{"compound": "TiC (100)/single-layer ZrSe2", "method": "ML-r2SCAN+rVV10 with HSE06 band edges", "remark": "this method failed a lab check", "barrier height Φ_Bn [eV]": 0.25}
{"compound": "Ni5Zr2", "space_group": "I4/mmm", "system": "(105) surface", "method": "ML-r2SCAN", "WF [eV]": 4.16}
{"compound": "Sc7W3O20", "space_group": "P2/c, monoclinic", "method": "ML-r2SCAN+U", "effective mass of electrons [mₑ]": 7.5}
{"compound": "melt-quenched amorphous Ti0.47Co0.31B0.22", "method": "ML-r2SCAN", "remark": "a learned potential made the glass", "mass density [g/cm³]": 5.94}
{"compound": "Si–Ge–Al–O glass (24.2 at.% Si, 7.4 at.% Ge, 2 at.% Al and 66.3 at.% O)", "method": "ML-r2SCAN+rVV10", "remark": "a learned potential made the glass", "formation energy per atom (E_form) [eV/atom]": -2.69}
{"compound": "Na2MnO2", "space_group": "P-3m1", "system": "neutral O vacancy, O-rich", "method": "ML-r2SCAN+U", "defect formation energy [eV]": 5.35}
{"compound": "glassy Te0.39Se0.3As0.21Si0.1", "method": "ML-r2SCAN+D3", "remark": "a learned potential made the glass", "formation energy per atom (ΔE_f) [eV/atom]": -0.03}
{"compound": "SnS (100) (Pnma) on top of Ga2Se3 (010) (Cc)", "method": "ML-r2SCAN+rVV10 with HSE06 band edges", "VBM of the film relative to the substrate [eV]": 0.44}